Values estimated by a neural network for materials that may not exist (not calculations).

compound & symmetry & case & method & remark & result \\
\hline
ZrB₁₂/InAs (110) metal-semiconductor junction & - & - & ML-r²SCAN & - & interfacial energy per unit area (γ_int) 1.65 J/m2 \\
double-layer MgGa₂Se₄ & - & - & ML-r2SCAN+rVV10 & this method failed a lab check & work of adhesion (Wad) 0.246 J/m2 \\
melt-quenched amorphous silicon lanthanum aluminum oxynitride (Si₀.₆₉La₀.₁₈Al₀.₁₃O₀.₅₈₄N₀.₈₄₁) & - & - & ML-r2SCAN+rVV10 & a learned potential made the glass & formation energy -2.00 eV per atom \\
CuPd(110) on BAs(110) (zinc blende structure) & - & - & ML-r2SCAN+rVV10 with HSE06 band edges & - & Schottky barrier to the conduction band 1.52 eV \\
Ti₃SiO₆ & P1, triclinic & - & ML-r2SCAN+U & - & effective mass of a hole (m*h) 8.1 m_0 \\
VNi₂Ga/diamond (100) metal-semiconductor junction & - & - & ML-r2SCAN with HSE06 band edges & this method failed a lab check & Schottky barrier to the conduction band 4.12 eV \\
β-(In₀.₁₂₅Ga₀.₈₇₅)₂O₃/β-(Al₀.₇₅Ga₀.₂₅)₂O₃ heterojunction (substrate: β-Al₀.₂₅Ga₁.₇₅O₃(2̄01)) & - & - & an ML model of a dielectric-dependent hybrid with spin–orbit coupling & this method failed a lab check & band offset VBM(β-In₀.₂₅Ga₁.₇₅O₃) − VBM(β-Al₁.₅Ga₀.₅O₃) 0.52 eV \\
InGaAs (81.25% In)/InAsP (68.75% P) heterojunction (substrate: Al₀.₃₁₂₅Ga₀.₆₈₇₅As(001)) & - & - & ML-HSE06 with spin–orbit coupling & this method failed a lab check & band offset CBM(InAs₀.₃₁₂₅P₀.₆₈₇₅) − CBM(In₀.₈₁₂₅Ga₀.₁₈₇₅As) 0.27 eV \\
Nb₃Au/InAlAs₂ (110) metal-semiconductor junction & - & - & ML-r²SCAN & - & interfacial energy per unit area (γ_int) 0.74 J/m2 \\
In₂O₃ & Ia3̄, cubic & Pb at the O position (PbO) & ML-r2SCAN with HSE06 band edges & further charges may be stable & charge-state transition level (1+/0) referenced to the VBM 2.43 eV \\
Ga₂Ag₂TeSe₃ & C2, monoclinic & - & ML-r2SCAN and r2SCAN+rVV10 & - & high-frequency dielectric constant 8.4 \\
Y₅CTe₅ & C2/m, monoclinic & neutral C vacancy defect (VC), in the carbon-rich limit & ML-r²SCAN & - & formation energy E_f 1.26 eV \\
VTlHCl₆ & P1, triclinic & - & ML-r2SCAN+U+rVV10 & - & conduction-band effective mass 7.0 m_0 \\
R32 Ga7Te10(01-12) on R-3m RbLuSe2(10-11) & - & - & ML-r2SCAN+rVV10 with HSE06 band edges & - & band offset VBM(Ga₇Te₁₀) − VBM(RbLuSe₂) 0.65 eV \\
TlAl₂ZrRbSe₆ & R3̄, rhombohedral & - & ML-r2SCAN+rVV10 & - & conduction-band effective mass 1.31 m_0 \\
Ag7NaPb4Cl16 & Cm & - & ML-r²SCAN & - & ε∞ (r2SCAN) 4.22 \\